tetragonal Sn(100) deposited on tetragonal ZrSiS(001) / ML-r²SCAN+rVV10 / contact potential: -0.70 eV
body-centered tetragonal In(001) deposited on hexagonal Pd2Si(10-10) / ML-r²SCAN+rVV10 / contact potential: -0.69 eV
bcc Nb(110) deposited on hexagonal WC(10-10), fit 2 / ML-r²SCAN+rVV10 / contact potential: -0.76 eV
hexagonal Ti(10-10) deposited on orthorhombic NiGe(011) / ML-r²SCAN+rVV10 / contact potential: -0.76 eV
Pm-3m YPd3(100) on I4/mmm MoSi2(001) / ML-r²SCAN+rVV10 / contact potential: 0.21 eV
P63/mmc Zr(0001) on I4/mcm CuAl2(101) / ML-r²SCAN+rVV10 / contact potential: -0.23 eV
η′-Cu6Sn5(110) deposited on hexagonal MnSb(10-10) / ML-r²SCAN+rVV10 / contact potential: -0.29 eV
cubic AuZn(110) deposited on cubic HfRu(110) / ML-r²SCAN+rVV10 / contact potential: 0.42 eV
hexagonal Ti5Si3(10-10) deposited on fcc Cu(111), fit 3 / ML-r²SCAN+rVV10 / contact potential: -1.04 eV
cubic TaN(100) deposited on cubic Fe(110) / ML-r²SCAN+rVV10 / contact potential: -1.95 eV
bcc Nb(111) deposited on hexagonal Yb3Si5(10-10) / ML-r²SCAN+rVV10 / contact potential: -0.49 eV
cubic YPd3(100) deposited on cementite-type Cr3C(011) / ML-r²SCAN+rVV10 / contact potential: 0.32 eV
Pm-3m MgPd(110) on P-31m Ta2N(0001), fit 4 / ML-r²SCAN+rVV10 / contact potential: -0.67 eV
P4/mbm YB4(100) on Pnma Ir2Si(010) / ML-r²SCAN+rVV10 / contact potential: -1.54 eV
cubic TiW(111) [bcc (111)] deposited on 1T'-MoTe2(001) / ML-r²SCAN+rVV10 / contact potential: -1.27 eV
C15 YNi2(111) deposited on β-WP2(010) / ML-r²SCAN+rVV10 / contact potential: -1.57 eV